A fitted model's guesses for materials that may not exist (not first-principles results).

| compound | symmetry | case | theory | remark | result |
|---|---|---|---|---|---|
| Ba1 Mo1 Se2 Te2 | #187 | - | ML-DD-RSH-CAM with spin-orbit coupling | - | predicted E_gap 0.6 eV |
| Mo3V on an amorphous silica substrate | - | - | ML-DFT (r2SCAN) | a learned potential made the glass; this method failed a lab check | Φ_m,eff 4.0 eV |
| ordered SnTe0.5Se0.5 | #6 | H_i | an ML model of the study of a defect (r²SCAN+rVV10, against HSE06's band edges) | further charges may be stable | ΔH_f of the defect at E_F = E_VBM + E_g/2 in its most favorable growth limit 1.5 eV |
| Ge5 Sc4 Ta1 | #123 | - | ML-DFT (r2SCAN) | - | G 43 GPa |
| arsenic (0001) contact to monolayer bismuth oxybromide | - | - | ML-r²SCAN+rVV10 | - | unrelaxed work of adhesion 0.2 J m-2 |
| LaGa0.5Lu0.5O3/lanthanum scandate heterojunction on Sr0.5Pb0.5TiO3(001) | - | - | an ML model of a dielectric-dependent hybrid + SOC | this method failed a lab check | hole barrier from LaGa0.5Lu0.5O3 into LaScO3 0.2 eV |
| TlBa2NbO6 | Fm-3m | (100) surface | ML-DFT (r2SCAN) | - | ionisation energy 4.5 eV |
| Cl6 Co2 Zn1 | #15 | - | ML-r²SCAN+U | - | bulk modulus K 13 GPa |
| Au1 Pt3 Sc2 Y2 Zr1 | #1 | - | ML-DFT (r2SCAN) | - | plasma frequency ω_p 2.2 eV |
| RbAsSe2 | Cc | (010) surface | ML-DFT (r2SCAN) | - | surface formation energy 0.2 J m-2 |
| monolayer HfSe2 on Pt(111) | - | - | ML-r²SCAN+rVV10 with HSE06 band edges | this method failed a lab check | n-type SBH 0.5 eV |
| In (indium) | #139 | dilute Zr solute | ML-DFT (r2SCAN) | - | solution energy E_sol (elemental solute reference) -0.5 eV |
| strontium hydride bromide (001)/ditellurium pentoxide (001) heterostructure | - | - | ML-r²SCAN+rVV10 with HSE06 band edges | - | hole barrier from SrHBr into Te2O5 1.7 eV |
| thorutite (thorium titanate) | - | at 300 K | ML-DFT (r2SCAN) | - | lattice thermal conductivity κ_pure of isotopically pure material 4 W/(m·K) |
| MgSiO3 (magnesium metasilicate) | #2 | - | ML-DFT (r2SCAN) | - | ion-clamped dielectric constant 2.6 |
| Au1 Sb2 Y1 | #129 | - | ML-rev-vdW-DF2 | - | formation energy per atom -0.7 eV atom⁻¹ |